Machine-learning estimates, not calculations

formula; method; remark; result
film of Im-3m Fe(110) on Pnma CaZrO3(001); ML-predicted r2SCAN+rVV10; this method failed a lab check: work of separation; work per unit area to separate the interface into two free surfaces 1.7 J/m²
P63/mmc Sr(10-11) on P4/nmm PaAs2(001); ML-predicted r2SCAN+rVV10; -; work per unit area to separate the interface into two free surfaces 1.4 J/m²
film of P42/n Hf3Ge(100) on Fd-3m Ge(100); ML-predicted r2SCAN+rVV10; this method failed a lab check: work of separation; work per unit area to separate the interface into two free surfaces 3.2 J/m²
film of I4/m Nb5Te4(110) on Pm-3n Nb3Sn(100); ML-predicted r2SCAN+rVV10; -; work per unit area to separate the interface into two free surfaces 1.8 J/m²
Sc(0001)/O-terminated PtCoO2(01−11) interface; ML-predicted r2SCAN+rVV10; this method has passed no lab check, and failed one on pairs that react; reversible work per unit area to separate the interface into two free surfaces 5.1 J/m²
film of Pm-3n V3Sb(110) on I4/mcm Pt3Ge(112); ML-predicted r2SCAN+rVV10; -; work per unit area to separate the interface into two free surfaces 5.7 J/m²
film of C2/m Sr2Ru3O10(10-1) on Pm-3m NbRh3(100); ML-predicted r2SCAN+rVV10; -; work per unit area to separate the interface into two free surfaces 4.6 J/m²
Cu(001)/Al-terminated Ta2AlC(0001) interface; ML-predicted r2SCAN+rVV10; this method has passed no lab check, and failed one on pairs that react; reversible work per unit area to separate the interface into two free surfaces 3.6 J/m²
film of Pnma Ir3Si4(100) on Pbca ZnAs(010); ML-predicted r2SCAN+rVV10; this method failed a lab check: work of separation; work per unit area to separate the interface into two free surfaces 1.9 J/m²
film of P63/m LaBr3(10-10) on F-43m CdTe(111)B; ML-predicted r2SCAN+rVV10; -; work per unit area to separate the interface into two free surfaces 0.3 J/m²
film of Pm-3m TbZn(100) on Pnma NdBO3(101); ML-predicted r2SCAN+rVV10; this method failed a lab check: work of separation; work per unit area to separate the interface into two free surfaces 1.8 J/m²
film of P-3m1 HfSe2(0001) on P-3m1 BaMg2P2(0001); ML-predicted r2SCAN+rVV10; -; work per unit area to separate the interface into two free surfaces 0.5 J/m²
film of R-3m PtCoO2(11-20) on C2/m CuNbO3(110); ML-predicted r2SCAN+rVV10; this method failed a lab check: work of separation; work per unit area to separate the interface into two free surfaces 1.6 J/m²
film of P6222 NbSi2(0001) on Fm-3m Au(111); ML-predicted r2SCAN+rVV10; -; work per unit area to separate the interface into two free surfaces 2.7 J/m²
film of F-43m TiCoSb(110) on Fddd Sc2Te3(001); ML-predicted r2SCAN+rVV10; -; work per unit area to separate the interface into two free surfaces 2 J/m²
film of Fm-3m CeO2(111) on P2/c ZnWO4(110); ML-predicted r2SCAN+rVV10; -; work per unit area to separate the interface into two free surfaces 1.2 J/m²